Estimates for ideal, clean interfaces

Task: estimate the ML-r²SCAN+rVV10 result for Al(001) on TiSi2(001) (C54 structure) (remark: this method has passed no lab check, and failed one on pairs that react).
Answer: work of separation 2.5 J/m²

Q: What does ML-r²SCAN+rVV10 give for NbB2(10-11) grown on TaRu(101)?
A: The work of separation is 4.27 J/m².

Task: estimate the ML-r²SCAN+rVV10 result for HoTe(100) grown on CaTi2O4(010).
Answer: work of separation 1.5 J/m²

Q: What does ML-r²SCAN+rVV10 give for P63/mmc Tc(0001) on I4/mmm Pt2Si(100)?
A: The work of separation is 4.11 J/m².

Q: What does ML-r²SCAN+rVV10 give for SrMg(100) grown on SrNbO3(010)?
A: The work of separation is 2.12 J/m².

Q: What does ML-r²SCAN+rVV10 give for Pd3S(111) grown on Pt(111)?
A: The work of separation is 3.08 J/m².

Task: estimate the ML-r²SCAN+rVV10 result for Pt3Sn(111)/rock salt-structured MgO(110) (remark: this method failed a lab check: a work of adhesion's change between two substrates).
Answer: work of separation 1.8 J/m²

Task: estimate the ML-r²SCAN+rVV10 result for ZrRu(110) grown on Pb(111).
Answer: work of separation 2.29 J/m²

Q: What does ML-r²SCAN+rVV10 give for Cu(111) grown on Co2Si(101)?
A: The work of separation is 3.75 J/m².

Task: estimate the ML-r²SCAN+rVV10 result for YSi(111) grown on VTc(100).
Answer: work of separation 4.35 J/m²

Task: estimate the ML-r²SCAN+rVV10 result for Cmcm Pd3Te2(110) on I4/mmm TaNi2(110).
Answer: work of separation 3.13 J/m²

Q: What does ML-r²SCAN+rVV10 give for Nb5Ge3(110) grown on CuInTe2(110) (remark: this method failed a lab check: work of separation)?
A: The work of separation is 2.26 J/m².

Task: estimate the ML-r²SCAN+rVV10 result for Li(100) grown on Co2MnAl(100).
Answer: work of separation 2.36 J/m²

Task: estimate the ML-r²SCAN+rVV10 result for SrCaSn(001) grown on AlGaN2(100) [wurtzite (11-20)].
Answer: work of separation 1.41 J/m²

Q: What does ML-r²SCAN+rVV10 give for Fm-3m Ni(111) on Pnma Pt2Ge3(100)?
A: The work of separation is 3.29 J/m².

Q: What does ML-r²SCAN+rVV10 give for Ti2AlC(0001) grown on AlP(110) (remark: this method failed a lab check: work of separation)?
A: The work of separation is 3.1 J/m².

Q: What does ML-r²SCAN+rVV10 give for BeSiN2(100) grown on CoF2(101)?
A: The work of separation is 2.71 J/m².

Task: estimate the ML-r²SCAN+rVV10 result for CrSb(10-10) grown on Ho(10-10).
Answer: work of separation 2.46 J/m²

Task: estimate the ML-r²SCAN+rVV10 result for Ba3SnO(110) grown on TaP(103).
Answer: work of separation 1.15 J/m²

Q: What does ML-r²SCAN+rVV10 give for RuO2(100) grown on ZrN(100)?
A: The work of separation is 3.04 J/m².

Q: What does ML-r²SCAN+rVV10 give for Im-3m W(100) on Pmc21 AlInN2(010) [wurtzite (10-10)] (remark: this method failed a lab check: work of separation)?
A: The work of separation is 3.56 J/m².

Q: What does ML-r²SCAN+rVV10 give for P63/mmc SrIn2P2(0001) on P212121 BaGeO3(001)?
A: The work of separation is 0.59 J/m².

Q: What does ML-r²SCAN+rVV10 give for W2B(211) grown on Pd3Te2(010)?
A: The work of separation is 3.33 J/m².

Q: What does ML-r²SCAN+rVV10 give for Au(100) grown on Y3Ge5(001)?
A: The work of separation is 2.5 J/m².

Task: estimate the ML-r²SCAN+rVV10 result for V3S(110) grown on ScAl3(110).
Answer: work of separation 2.4 J/m²

Q: What does ML-r²SCAN+rVV10 give for VRh3(110) grown on YPt3(100)?
A: The work of separation is 4.99 J/m².

Q: What does ML-r²SCAN+rVV10 give for R-3m MgCN2(01-12) on R-3 Y6WO12(01-12)?
A: The work of separation is 1.05 J/m².

Task: estimate the ML-r²SCAN+rVV10 result for ZrSi(111) grown on SrMg2As2(10-11) (remark: this method failed a lab check: work of separation).
Answer: work of separation 1.01 J/m²

Task: estimate the ML-r²SCAN+rVV10 result for ZrNi3(0001) grown on Fe2O3(0001) (remark: this method failed a lab check: work of separation).
Answer: work of separation 3.74 J/m²

Task: estimate the ML-r²SCAN+rVV10 result for Ti2AlN(0001) grown on FeNi(100).
Answer: work of separation 5.15 J/m²

Task: estimate the ML-r²SCAN+rVV10 result for Zr5Te6(10-10) grown on Pt2Te3(0001).
Answer: work of separation 0.37 J/m²

Task: estimate the ML-r²SCAN+rVV10 result for W(110) on CaTiO3(001) (orthorhombic perovskite structure) (remark: this method failed a lab check: a work of adhesion's change between two substrates).
Answer: work of separation 1.9 J/m²